trigonal F6PbRb2 [P-3m1]; ML-r2SCAN0; ion-clamped dielectric constant: 2.11
VN(100)/GaS monolayer; ML-r2SCAN+rVV10; work per unit area to rigidly separate the interface: 0.49 J/m²
trigonal Cr2TaTe6 [P-31m], point defect V_Ta^0, in the tantalum-rich limit; ML-r2SCAN meta-GGA; formation energy: 3.13 eV
tetragonal Dy2O2SeTe2Zn2 [I-4m2], (116) surface; ML-r2SCAN meta-GGA; E_surf: 0.61 J/m²
tetragonal B8Fe2Ru18Ti9 [P4/mbm]; ML-r2SCAN meta-GGA; Drude plasma frequency: 2.33 eV
orthorhombic CaPd2Sr4 [Ima2]; ML-r2SCAN meta-GGA; formation energy from the elements: -0.36 eV atom⁻¹
BaSe3 [P-421m], P on Se's site; ML-DD-RSH-CAM (remark: further charges may be stable); (+1/0) thermodynamic transition level above the valence band edge: 0.40 eV
monoclinic AlBiMn4O23Ta6 [Pm]; ML-r2SCAN+U and HSE06; ε_s: 35.5
triclinic GaMoN5Zr2 [P1], (1-10) surface; ML-r2SCAN meta-GGA; IP: 4.04 eV
orthorhombic O7Pa2Pb2 [Cmmm], point defect H_i; an ML model of the study of a defect (r2SCAN, against HSE06's band edges) (remark: further charges may be stable); formation energy of the defect with the Fermi level at mid-gap, under growth conditions that favour it: 0.42 eV
amorphous Zr0.55Y0.28Lu0.17O1.78; ML-r2SCAN meta-GGA (remark: a learned potential made the glass); static relative permittivity: 20.9
monoclinic N3Ti2V2 [C2/m]; ML-HSE06 hybrid DFT; predicted band gap: 0.00 eV
BiIn2Se4 [P4/nnc], interstitial H; ML-HSE06 hybrid DFT (remark: further charges may be stable); (+1/0) thermodynamic transition level above the valence band edge: 1.41 eV
trigonal N15SbSi12 [P3]; ML-HSE06 hybrid DFT; predicted band gap: 3.46 eV
hexagonal Ba2BiNaSe [P63/mmc]; ML-r2SCAN meta-GGA; shear modulus: 18.6 GPa
Ca5Ge3 on AlN(000-1); ML-r2SCAN with HSE06 band edges (remark: this method failed a lab check); n-type Schottky barrier height: 3.02 eV
monoclinic Ca2GeZn2 [C2/m], (20-1) surface; ML-r2SCAN meta-GGA; work function φ: 2.65 eV
SnB5O7F3 [Cmc21]; ML-r2SCAN meta-GGA; ion-clamped dielectric constant: 2.68
tetragonal BaCr2F8 [I-4]; ML-r2SCAN meta-GGA; electron band mass: 8.5 m_0
In0.5Al0.3125Ga0.1875As–Al0.375Ga0.625As0.875Sb0.125 heterointerface grown on GaSb(001); ML-HSE06 with spin–orbit coupling (remark: this method failed a lab check); CBO (Al0.375Ga0.625As0.875Sb0.125 relative to In0.5Al0.3125Ga0.1875As): 0.17 eV
Na2Ge3P3 [C2/m], interstitial H, in the growth that favours it most; ML-r2SCAN with HSE06 band edges (remark: further charges may be stable); formation energy with the Fermi level at midgap: 1.35 eV
Os(0001)/GaS monolayer; ML-r2SCAN+rVV10; work per unit area to rigidly separate the interface: 1.03 J/m²
ScRh3/InP(110) contact; ML-r2SCAN with HSE06 band edges (remark: this method failed a lab check); n-type Schottky barrier height: 0.28 eV
SrNb2O6(010) with a SeO2(100) overlayer; ML-r2SCAN+rVV10 (remark: this method failed a lab check); work of separation: 0.50 J/m²
triclinic Eu2Ge4MoNa4O16 [P-1]; ML-r2SCAN meta-GGA; effective mass of holes: 14.9 m_0
PtTe/InSe monolayer; ML-r2SCAN+rVV10; work per unit area to rigidly separate the interface: 0.31 J/m²
Fm-3m Mg2Si(110) on P4mm BaTiO3(110), fit 2; ML-r2SCAN+rVV10 with HSE06 band edges; VBO (Mg2Si relative to BaTiO3): 3.27 eV
BaZnSnSe4 [P4/nbm]; ML-r2SCAN meta-GGA (remark: without LO-TO splitting); highest optical phonon frequency at Γ: 264 cm^-1
triclinic Br18Cd4Cl6Cs7TiV3 [P-1]; ML-HSE06 hybrid DFT; predicted band gap: 2.47 eV
Li3YCu15Sn [P63mc], (21-30) surface; ML-r2SCAN meta-GGA; work function φ: 3.82 eV
monoclinic Ba2O6SiZr [Pm]; ML-r2SCAN meta-GGA; ε_s: 22.8
triclinic BiCrGeO5 [P-1]; ML-r2SCAN+U; predicted band gap: 2.46 eV